Surrogate-model predictions

* cubic ThGe (100)/hexagonal tantalum disilicide (0001) stack: estimated r2SCAN+rVV10 W$_{sep}$ 2.77 J/m2
* Pm-3m NbRh3(100) on R-3m Ti8C5(01-12): estimated r2SCAN+rVV10 W$_{sep}$ 4.17 J/m2